# Neural-network predictions (not calculations)

Calculations on CaHfSe<sub>3</sub> [Pnma] with ML-r2SCAN + spin-orbit coupling yield a conduction-band spin-splitting coefficient α of 0.0000 eV Å. Calculations on La4N2O3 [C2/m] with ML-hybrid DFT (HSE06) yield a below-bandgap Fresnel reflectance of 0.145.